Neither calculated nor measured, every value below is a machine-learned model's estimate of what the named method would find. Some random noise has been added.

If ML-HSE06 is used for Ag_{Si}–Sc_{Si} in zinc-blende Si0.5Ge0.5 (F-43m, no. 216, ordered alloy), the resulting binding energy of the complex (positive = bound) for neutral pair from neutral constituents is 0.8 eV.
ML-HSE06 puts the binding energy E_b (neutral pair from neutral constituents, energy cost of separating the pair) for a vacancy of P next to interstitial Mo in zinc-blende GaP (F-43m) at 2.7 eV.
Applied to the Sr(111)-on-Al-ended V2AlC(0001) interface carrying Cl at an areal density of 4.4 nm^-2 (remark: this method has passed no lab check, and failed one on pairs that react), ML-r2SCAN+rVV10 gives the relaxed film-substrate work of separation as 1.5 J m⁻².
The ML-r2SCAN+rVV10 prediction for the relaxed film-substrate work of separation of Ni(111) deposited over an amount of Zr equivalent to 1/3 ML on AlF3(11-20) (remark: this method failed a lab check: a work of adhesion's change between two substrates) is 1.3 J m⁻².
The short answer is that the ML-HSE06 E_bind for neutral defects (energy released on pairing) for the Ru-Br pair (Ru_{i}–Br_{Sb}) in gallium(III) antimonide is 1.3 eV.
ML-HSE06 predicts the pairing energy for neutral defects (energy released on pairing) for interstitial Co next to interstitial N in zinc-blende GaAs (F-43m) to be 2.39 eV.
The predicted total binding energy for a dopant-vacancy complex of composition Sn2InV in Si (elemental silicon) (remark: all defects neutral), using ML-HSE06, is 3.3 eV.
In this work, the binding energy (positive if they attract) (between neutral defects) for La on Ge's site next to Ni on Si's site in zinc-blende SiGe (F-43m, an ordered alloy) at the ML-HSE06 level is about 2.08 eV.
Our ML-r2SCAN+rVV10 estimate of the relaxed work of separation (impurity left on the energetically preferred surface) for CoSi2(111) coated with Ag(111), with C at 10.5 atoms per nm² at the boundary (remark: this method has passed no lab check, and failed one on pairs that react) is 1.3 J m⁻².
The ML-HSE06 prediction for the total binding energy (energy released on assembling the neutral cluster from isolated neutral defects) of a vacancy with one Zn and one B on neighbouring lattice sites in Si is 2.5 eV.
System: the ruthenium–cadmium complex (RuGe–CdGe) in tetragonal germania; functional: ML-HSE06; E_bind (energy cost of separating the pair) for neutral pair from neutral constituents: about 1.3 eV.
The ML-r2SCAN+rVV10 functional places the relaxed separation work for the Nb(110)/LiYF4(101) interface with 1.2e15 Al atoms per square centimetre (remark: this method failed a lab check: a work of adhesion's change between two substrates) at about 1.03 J m⁻².
